Machine-learning estimates, not calculations

ML-predicted r²SCAN+rVV10 gives an AlF₃(112̄0)/CsCl(110) junction a work of separation of 0.3 J/m².
ML-predicted r²SCAN+rVV10 gives a LaOCl(001)/Na₂HgO₂(001) junction a work of separation of 0.2 J/m².
ML-predicted r²SCAN+rVV10 predicts that a film of Ag(111) on Ga₂O₃(0001) (corundum type) (remark: this method failed a lab check: a work of adhesion's change between two substrates) has a work of separation of 1 J/m².
ML-predicted r²SCAN+rVV10 predicts that a Sn(110)/Zr(101̄0) junction has a work of separation of 2.9 J/m².
ML-predicted r²SCAN+rVV10 gives a TmMg(110)/Li(110) junction a work of separation of 1.5 J/m².
ML-predicted r²SCAN+rVV10 predicts that K(110) on ZnO(11−20) (wurtzite structure) (remark: this method failed a lab check: a work of adhesion's change between two substrates) has a work of separation of 0.8 J/m².
ML-predicted r²SCAN+rVV10 predicts that a NbSe₂(0001)/ErAs(100) junction has a work of separation of 0.8 J/m².
ML-predicted r²SCAN+rVV10 predicts that a film of Ba(110) on rock salt-type HfC(001) (remark: this method has passed no lab check, and failed one on pairs that react) has a work of separation of 1.3 J/m².
ML-predicted r²SCAN+rVV10 predicts that a ZrS(001)/BaSe(100) junction (remark: this method failed a lab check: work of separation) has a work of separation of 0.4 J/m².
ML-predicted r²SCAN+rVV10 predicts that an YAg(111)/AlTi₄N₃(0001) junction has a work of separation of 3.1 J/m².
ML-predicted r²SCAN+rVV10 gives Pm-3m CoGa(110) on P3221 SiO2(10-11) (remark: this method failed a lab check: work of separation) a work of separation of 1.7 J/m².
ML-predicted r²SCAN+rVV10 gives a Ru(0001)/Sb₂S₃(100) junction (remark: this method failed a lab check: work of separation) a work of separation of 2.2 J/m².
ML-predicted r²SCAN+rVV10 gives Na(110) on MoB2(10−14) (rhombohedral MoB2 structure) (remark: this method has passed no lab check, and failed one on pairs that react) a work of separation of 1.6 J/m².
ML-predicted r²SCAN+rVV10 gives Ag(111) on OsO2(110) (rutile structure) (remark: this method has passed no lab check, and failed one on pairs that react) a work of separation of 1.4 J/m².
ML-predicted r²SCAN+rVV10 predicts that Fm-3m HfC(100) on Pmn21 Ag3AsS4(010) (remark: this method failed a lab check: work of separation) has a work of separation of 1.3 J/m².
ML-predicted r²SCAN+rVV10 gives I4/mmm Gd2BiO2(103) on Pnma BaI2(001) (remark: this method failed a lab check: work of separation) a work of separation of 0.6 J/m².
ML-predicted r²SCAN+rVV10 predicts that a Hf₂S(0001)/GeSe(100) junction (remark: this method failed a lab check: work of separation) has a work of separation of 2.7 J/m².
ML-predicted r²SCAN+rVV10 gives a TaSi₂(101̄0)/Zr₂Ni(211) junction a work of separation of 4.3 J/m².
ML-predicted r²SCAN+rVV10 predicts that I4/mmm In(101) on I41/amd Sn(100) has a work of separation of 1 J/m².
ML-predicted r²SCAN+rVV10 predicts that an AgInS₂(110)/MgAl₂O₄(110) junction has a work of separation of 1 J/m².
ML-predicted r²SCAN+rVV10 predicts that a Ca₄Sb₂O(001)/LaBr₃(112̄0) junction has a work of separation of 0.3 J/m².
ML-predicted r²SCAN+rVV10 predicts that a film of Ag(111) on TaN-ended TaN(101̄1) (tungsten carbide type) (remark: this method has passed no lab check, and failed one on pairs that react) has a work of separation of 2.1 J/m².
ML-predicted r²SCAN+rVV10 gives a ZrAl₃(001)/Pt₂Si₃(0001) junction a work of separation of 3.2 J/m².
ML-predicted r²SCAN+rVV10 gives an Ir(100)/IrSi(011) junction a work of separation of 4.5 J/m².
ML-predicted r²SCAN+rVV10 gives I4/mcm Hf2Ge(112) on P-3m1 La2O2S(0001) (remark: this method failed a lab check: work of separation) a work of separation of 1.6 J/m².
ML-predicted r²SCAN+rVV10 predicts that a NbPd₃(101)/Ti₆Ge₅(011) junction has a work of separation of 4.1 J/m².
ML-predicted r²SCAN+rVV10 gives a film of Sr(111) on wurtzite-type GaN(112̄0) (remark: this method failed its lab check) a work of separation of 1.7 J/m².
ML-predicted r²SCAN+rVV10 gives a BaZnO₂(101̄2)/GaAs(110) junction a work of separation of 1.6 J/m².
ML-predicted r²SCAN+rVV10 gives a Hf₂Ge(112)/SrPd₂(111) junction a work of separation of 3.1 J/m².
ML-predicted r²SCAN+rVV10 gives a FeSi(100)/LiBr(100) junction a work of separation of 0.6 J/m².
ML-predicted r²SCAN+rVV10 gives a K₂MgH₄(001)/InGaP₂(100) [zincblende (110)] junction a work of separation of 0.5 J/m².
ML-predicted r²SCAN+rVV10 predicts that a Mo₂N(001)/PbClF(001) junction (remark: this method failed a lab check: work of separation) has a work of separation of 0.8 J/m².